Surrogate-model predictions

Compound & Functional & Remark & Work of separation [J/m²] \\
\hline
WN(0001) deposited on trigonal SiO$_2$(01$\bar{1}$1) & estimated r2SCAN+rVV10 & this method failed a lab check: work of separation & 2.5 \\
Y$_2$C$_3$(100) deposited on CdP$_2$(100) & estimated r2SCAN+rVV10 & this method failed a lab check: work of separation & 1.32 \\
CuAl$_2$(101) deposited on SiS$_2$(110) & estimated r2SCAN+rVV10 & this method failed a lab check: work of separation & 0.26 \\
TiC(100) deposited on PdHg(101) & estimated r2SCAN+rVV10 & - & 1.58 \\
Ti$_3$AlC(110) deposited on CaPtF$_6$(01$\bar{1}$2) & estimated r2SCAN+rVV10 & this method failed a lab check: work of separation & 5.78 \\
Sn(101) deposited on MgF$_2$(110) & estimated r2SCAN+rVV10 & this method failed a lab check: work of separation & 0.37 \\
TaC(100) deposited on NbAs(103) & estimated r2SCAN+rVV10 & - & 1.34 \\
YOF(01$\bar{1}$2) deposited on Lu$_2$Si$_2$O$_7$(110) & estimated r2SCAN+rVV10 & - & 1.55 \\
NdPt$_2$(100) deposited on GdScO$_3$(100) & estimated r2SCAN+rVV10 & this method failed a lab check: work of separation & 1.93 \\
Pm-3m FeCo(110) on P21/c MoO2(010) & estimated r2SCAN+rVV10 & - & 2.17 \\
SrTa$_2$O$_6$(001) deposited on SrTiO$_3$(110) & estimated r2SCAN+rVV10 & - & 2.23 \\
MoP$_2$(010) deposited on HfB$_2$(10$\bar{1}$1) & estimated r2SCAN+rVV10 & - & 2.12 \\
Ni$_2$In$_3$(10$\bar{1}$0) deposited on Cu$_3$Al(021) & estimated r2SCAN+rVV10 & - & 3.13 \\
CuAl(10$\bar{1}$) deposited on AlPO$_4$(0001) & estimated r2SCAN+rVV10 & this method failed a lab check: work of separation & 1.69 \\
AuSn(0001) deposited on Bi$_2$Te$_2$Se(0001) & estimated r2SCAN+rVV10 & this method failed a lab check: work of separation & 0.81 \\
Pm-3m NiAl(111) on Fm-3m VN(100) & estimated r2SCAN+rVV10 & - & 2.3 \\
cubic GaN(110) deposited on As$_2$O$_5$(110) & estimated r2SCAN+rVV10 & - & 1.2 \\
YbIn(111) deposited on TaSi$_2$(0001) & estimated r2SCAN+rVV10 & - & 2.39 \\
Cmcm CaSO4(100) on P42/nmc ZrO2(101) & estimated r2SCAN+rVV10 & - & 1.06 \\
Pd$_2$Ge(10$\bar{1}$0) deposited on TiSe(10$\bar{1}$0) & estimated r2SCAN+rVV10 & - & 1.97 \\
Zr$_3$AlN(001) deposited on FeSi(100) & estimated r2SCAN+rVV10 & this method failed a lab check: work of separation & 3.9 \\
NbGa$_3$(101) deposited on ScSi(010) & estimated r2SCAN+rVV10 & - & 2.22 \\
TiSe(10$\bar{1}$0) deposited on trigonal La$_2$O$_3$(0001) & estimated r2SCAN+rVV10 & this method failed a lab check: work of separation & 1.08 \\
PtSi(101) deposited on MnAl(001) & estimated r2SCAN+rVV10 & - & 3.4 \\
Tm(10$\bar{1}$1) deposited on Ti$_5$Si$_3$(0001) & estimated r2SCAN+rVV10 & - & 2.92 \\
Ni$_3$Sn$_4$(100) deposited on MoN(10$\bar{1}$0) & estimated r2SCAN+rVV10 & - & 2.39 \\
Li$_3$NbO$_4$(100) deposited on ZnTe(100) & estimated r2SCAN+rVV10 & - & 0.55 \\
PdGe(101) deposited on ErMg(111) & estimated r2SCAN+rVV10 & - & 3.04 \\
interface between V(110) and NiSi(210) & estimated r2SCAN+rVV10 & this method has passed no lab check, and failed one on pairs that react & 4.43 \\
TaN(10$\bar{1}$1) (P$\bar{6}$2m) deposited on AlGaN$_2$(100) [wurtzite (11-20)] & estimated r2SCAN+rVV10 & this method failed a lab check: work of separation & 2.43 \\
ScPd$_3$(100) deposited on AlInP$_2$(100) [zincblende (110)] & estimated r2SCAN+rVV10 & this method failed a lab check: work of separation & 2.44 \\
Gd$_2$Ti$_2$O$_7$(100) deposited on Sr$_3$SiO(010) & estimated r2SCAN+rVV10 & - & 2.17 \\